# Approximate values from a learned model

ML-r²SCAN gives orthorhombic AgCu3Ga3 in Cmmm a bulk resistivity times mean free path along the axis where the product is largest of 12.4 ×10⁻¹⁶ Ω m².

ML-r2SCAN+U+rVV10 gives tetragonal Cs3F5Mn in I4/mcm a vibrational Helmholtz free energy at 50 K of 27.6 meV/atom.